Estimates, from a fitted model

# ML-estimated highest phonon frequency [cm-1]; ML-estimated average atomic volume [Å³]; ML-estimated fusion temperature [K]; ML-estimated thermal conductivity [W/m·K]; ML-estimated energy of formation [eV/atom]
Re2Cu2O7 | 864 13.00 989 3.10 -1.31
LiSbHg3O6 | 766 13.78 1037 1.60 -1.11
P6_3 FeBr3O7.65S1.35 | 1192 17.57 569 2.29 -0.82
Tl2FeCoBi5O11 | 663 15.96 1081 0.98 -1.23
Rb2KIn0.9Ce0.1F6 | 499 19.17 1330 1.36 -3.04
Cs2NaCa0.9Ba0.1Zn6N6 | 590 15.57 1302 2.41 -0.32
Y1.9Fe0.1O3 | 637 14.50 2475 7.0 -3.82
Ag3AsN4 | 996 13.75 938 2.28 0.48
Li0.01Na0.99H | 565 14.29 774 6.1 -0.30
SbFe3P2 | 437 13.45 1368 5.7 -0.37
HMgAsO4 | 1953 10.67 1178 3.94 -1.95
Pm2S3 (promethium(III) sulfide) | 314 22.8 2032 2.05 -2.36
P2_1/m MgPNO | 1135 11.99 1347 10.7 -1.84
LuInO3 | 630 13.58 2395 11.8 -2.91
P4/nmm CeHO | 1000 14.20 1990 3.90 -2.43
C6Gd | 1594 10.46 2236 28.1 -0.12